TeTiO3 (Pna21), (100) surface; ML-r²SCAN+rVV10; surface energy γ 0.7 J m⁻²
WRe$_{2}$C$_{2}$ (P6$_{3}$/mmc), (11-21) surface; ML-r²SCAN; surface energy γ 3.8 J m⁻²
RuO$_{4}$B$_{3}$ (P-6m2), (20-23) surface; ML-r²SCAN; surface energy γ 0.9 J m⁻²
Ba2YNbO6 (C2/m), (30-1) surface; ML-r²SCAN; surface energy γ 1.2 J m⁻²